Output of a DFT surrogate for real and hypothetical materials (not first-principles results):

crystal & symmetry & method & remark & result \\
\hline
TiRhPdSi & F-43m & ML-r2SCAN & - & estimated band gap 0.00 eV \\
a-Ge₂₃Si₂₅As₅Se₄₇ (at.%) & - & ML-r²SCAN+rVV10 & a learned potential made the glass & formation energy -0.17 eV/atom \\
Sr₅As₈ (strontium arsenide) & C2/m & ML-r²SCAN+rVV10 & - & bulk modulus 44.2 GPa \\
KInThBr6 & P-31c & ML-r²SCAN+rVV10 & - & hole mass 3.2 m_e \\